Estimated by a model fitted to DFT

With ML-estimated r2SCAN+rVV10, we obtain for tetragonal YSi2(103) on a tetragonal LuPO4(110) substrate (remark: this method failed a lab check: work of separation) a work of separation per unit area of 0.57 J/m^2.

Calculations on hexagonal NdGa2(10-11) on a TaN(10-10) (P-62m) substrate with ML-estimated r2SCAN+rVV10 yield a work of separation per unit area of 3.16 J/m^2.

Calculations on Cu(001) on Mo2C(110) (ζ-Fe2N structure) with ML-estimated r2SCAN+rVV10 (remark: this method has passed no lab check, and failed one on pairs that react) yield an interface separation energy of 3.4 J/m^2.

With ML-estimated r2SCAN+rVV10, we obtain for cubic NaBr(100) on a rhombohedral Ca2PI(10-14) substrate a work of separation per unit area of 0.27 J/m^2.

Calculations on hexagonal Mg(0001) on an orthorhombic Nb5B6(010) substrate with ML-estimated r2SCAN+rVV10 yield a work of separation per unit area of 2.74 J/m^2.

With ML-estimated r2SCAN+rVV10, we obtain for monoclinic SrBi2O4(100) on a monoclinic ScTaO4(110) substrate a work of separation per unit area of 0.48 J/m^2.

Calculations on rhombohedral BaGeF6(10-10) on a SiO2(100) (I-42d) substrate with ML-estimated r2SCAN+rVV10 yield a work of separation per unit area of 1.41 J/m^2.

With ML-estimated r2SCAN+rVV10, we obtain for orthorhombic V2B3(010) on a C15 ScNi2(100) substrate a work of separation per unit area of 4.46 J/m^2.

With ML-estimated r2SCAN+rVV10, we obtain for the K(110)/Bi2O3(−101) (bismite structure) interface (remark: this method failed a lab check: a work of adhesion's change between two substrates) an interface separation energy of 0.65 J/m^2.

With ML-estimated r2SCAN+rVV10, we obtain for orthorhombic PtSi(101) on a cubic Ge(111) substrate (remark: this method failed a lab check: work of separation) a work of separation per unit area of 2.1 J/m^2.

With ML-estimated r2SCAN+rVV10, we obtain for cubic PdCu3(100) on a cubic MgSe(100) substrate (remark: this method failed a lab check: work of separation) a work of separation per unit area of 1.25 J/m^2.

With ML-estimated r2SCAN+rVV10, we obtain for tetragonal NdOBr(001) on a rhombohedral NaHoS2(10-14) substrate a work of separation per unit area of 0.38 J/m^2.

Calculations on fcc Cu(110) on a rock-salt LiH(100) substrate with ML-estimated r2SCAN+rVV10 (remark: this method failed a lab check: work of separation) yield a work of separation per unit area of 1.26 J/m^2.

With ML-estimated r2SCAN+rVV10, we obtain for rhombohedral PdCoO2(0001) on a cubic V3Sb(111) substrate a work of separation per unit area of 5.08 J/m^2.

Calculations on trigonal Sc2C(0001) on a cubic PbSe(100) substrate with ML-estimated r2SCAN+rVV10 (remark: this method failed a lab check: work of separation) yield a work of separation per unit area of 2.38 J/m^2.

With ML-estimated r2SCAN+rVV10, we obtain for P63/mmc MnSb(10-10) on P21/m HfTe3(001) a work of separation per unit area of 0.67 J/m^2.

With ML-estimated r2SCAN+rVV10, we obtain for hexagonal Ti(0001) on a perovskite CaSnO3(001) substrate (remark: this method failed a lab check: work of separation) a work of separation per unit area of 5.07 J/m^2.

With ML-estimated r2SCAN+rVV10, we obtain for AlB2-type ThNi2(0001) on a tetragonal MnPd(110) substrate a work of separation per unit area of 3.85 J/m^2.

With ML-estimated r2SCAN+rVV10, we obtain for cubic YMg(100) on a cubic Nb3Ge(111) substrate a work of separation per unit area of 2.83 J/m^2.

Calculations on rhombohedral PdCoO2(0001) on a hexagonal CdSe(11-20) substrate with ML-estimated r2SCAN+rVV10 (remark: this method failed a lab check: work of separation) yield a work of separation per unit area of 2.13 J/m^2.

Calculations on B2 TiRe(110) on an orthorhombic MoO3(100) substrate with ML-estimated r2SCAN+rVV10 (remark: this method failed a lab check: work of separation) yield a work of separation per unit area of 3.13 J/m^2.

With ML-estimated r2SCAN+rVV10, we obtain for hexagonal Hf5Ge3(10-10) on a cubic InSb(110) substrate (remark: this method failed a lab check: work of separation) a work of separation per unit area of 1.99 J/m^2.

With ML-estimated r2SCAN+rVV10, we obtain for P-4m2 InGaP2(001) [zincblende (100)] on Pnma BaH2(100) a work of separation per unit area of 1.42 J/m^2.

Calculations on A15 Cr3Si(100) on a fcc Ni(100) substrate with ML-estimated r2SCAN+rVV10 yield a work of separation per unit area of 4.77 J/m^2.

Calculations on I4/mmm Tb2O2Te(103) on F-43m TiNiSn(110) with ML-estimated r2SCAN+rVV10 yield a work of separation per unit area of 1.55 J/m^2.

With ML-estimated r2SCAN+rVV10, we obtain for cubic ThN(111) on a trigonal Ni2In3(0001) substrate a work of separation per unit area of 2.7 J/m^2.

Calculations on bcc Nb(110) on a hexagonal TaB2(10-12) substrate with ML-estimated r2SCAN+rVV10 yield a work of separation per unit area of 4.36 J/m^2.

Calculations on P6/mmm YCu5(10-10) on Pm-3m Fe4N(110) with ML-estimated r2SCAN+rVV10 yield a work of separation per unit area of 2.88 J/m^2.

With ML-estimated r2SCAN+rVV10, we obtain for α2-Ti3Al(0001) on a hexagonal La(0001) substrate a work of separation per unit area of 2.65 J/m^2.

With ML-estimated r2SCAN+rVV10, we obtain for the Zn(0001)/MgF2(101) (rutile structure) interface (remark: this method failed a lab check: a work of adhesion's change between two substrates) an interface separation energy of 0.31 J/m^2.

Calculations on P3121 GeO2(10-10) on P42/nmc ZrO2(001) with ML-estimated r2SCAN+rVV10 yield a work of separation per unit area of 2.13 J/m^2.

With ML-estimated r2SCAN+rVV10, we obtain for the Li(110)/TiSi(001) (FeB structure) interface (remark: this method has passed no lab check, and failed one on pairs that react) an interface separation energy of 1.88 J/m^2.